Surrogate-model predictions

| crystal | case | theory | binding energy (positive if they attract) (Na_W(-2) + H_i(+1) → Na_W–H_i(-1)) [eV] |
|---|---|---|---|
| 2H-WSe2 | (H_i + Na_W) complex | ML-estimated HSE06 | 1.46 |